Machine-learning estimates, not calculations

Crystal & Symmetry & System & Theory & Result \\
\hline
Al2O3 & - & diffusing Sr interstitials with charge +2, θ-phase & ML-estimated HSE06 & diffusion barrier 1.11 eV \\
4H-SiC & P63mc & substitutional copper on the silicon sublattice paired with a Ti_C substitution & estimated HSE06 & stabilization energy of the pair in Cu_Si(-3) + Ti_C(0) → Cu_Si–Ti_C(-3) 0.86 eV \\
polar orthorhombic HfO2 & - & Si on O's site next to a vacancy of Hf & estimated HSE06 & pair binding energy for a Fermi level at the host's own trapped hole's level 4.56 eV \\